Estimates, from a fitted model

Columns: ML-estimated formation enthalpy [eV/atom]; ML-estimated thermal conductivity κ [W/(m K)]; ML-estimated highest phonon frequency [wavenumbers]; ML-estimated bulk modulus K [GPa]; ML-estimated atomic volume [Å³/atom]
RuSi2 | -0.50 16.8 488 199 13.8
C3N | 0.19 36.4 2009 40.2 11.2
La0.92Ce0.08B5.86 [Pm-3m] | -0.56 83 1212 170 10.4
CsNbBi4F18 | -2.63 0.62 622 27.7 16.1
AlMg2 | -0.05 63 308 48.4 21
AuNi3 [Cmmm] | 0.01 75 261 179 12.4
Ir2NiO5 [Pnma] | -0.94 7.3 733 207 10.7
FeKMo2O8 | -1.98 2.67 952 31.0 16.4
Mg2SiCl2O3 | -2.83 4.04 1052 59 15.2
TaC0.986B0.01 | -0.74 56 603 347 10.9
Ce2N3Nb | -1.68 6.4 593 167 14.3
LaNa9Sb4 | -0.61 1.18 206 26.5 29
Ta3Te4 | -0.42 1.81 218 56 26
In4Na14S13 | -1.19 1.79 336 27.3 24
PtSe | -0.32 11.3 275 104 21
Mn3MoO8 | -1.93 4.50 847 143 10.8
S5Ti3 | -1.54 2.12 385 73 18.0
IrTi2 | -0.67 15.0 311 188 15.6
TbAlH6 | -0.30 4.52 1727 63 8.9
Fe3Li2Nd3O10 | -2.71 4.18 681 150 11.6
Cs9Na3Er3CdBr23 | -2.07 0.378 202 16.1 37
CNb2Pt [P6_3/mmc] | -0.65 21.0 595 256 13.9
ClOP | -1.25 3.23 997 9.6 23
Ca3Li2 | -0.04 57 253 16.0 35